compound, symmetry, case, functional, remark, result
C₁₅H₂₂O₂, I4/m, -, ML-hybrid DFT (HSE06), -, electronic part of the relative permittivity (ε_el) 2.49
amorphous Zn58Ga23Sn19 oxide, -, -, ML-r²SCAN+rVV10, a learned potential made the glass, modulus of elasticity 106 GPa
W, Im-3m, dilute In solute, ML-DFT (r2SCAN), -, solution energy E_sol (elemental solute reference) 1.98 eV
"β-(Al₀.₇₅Ga₀.₂₅)₂O₃/β-(Al₀.₃₇₅Ga₀.₆₂₅)₂O₃ heterojunction, (010) orientation, at the in-plane lattice constant of β-AlIn₀.₂₅Ga₀.₇₅O₃", -, -, an ML model of a dielectric-dependent hybrid+SOC, this method failed a lab check, VBO (first layer relative to the second layer) -0.16 eV
Nb(110) on CaCO3(10−14) (calcite structure), -, -, ML-r²SCAN+rVV10, this method failed a lab check, work of separation (WoS) 0.89 J/m²
LiPdBi, P63/mmc, (10-11) surface, ML-r²SCAN+rVV10, -, E_surf 0.70 J/m²
magnesium carbodiimide, R3̄m, -, ML-r²SCAN+rVV10, -, predicted band-gap energy 4.31 eV
RaZr₁₀O₂₀, P1̄, -, ML-r²SCAN+U, -, hole effective mass 7.6 m_e
As₂Br₂F₄, P2₁/c, -, ML-hybrid DFT (HSE06), -, predicted band-gap energy 5.14 eV
NaInTe₂, R3̄m, at 300 K, ML-r²SCAN+rVV10, -, isotopically pure κ_ph 1.34 W m-1 K-1
ordered Al₃ZnSb₁.₅P₃.₅, Cm, -, ML-r²SCAN+rVV10, -, bulk modulus B 75 GPa
tetragonal NbP (001)/rhombohedral Ti₅Al₂C₃ (0001) stack, -, -, ML-r²SCAN+rVV10, this method failed a lab check, work of interfacial separation 4.68 J/m²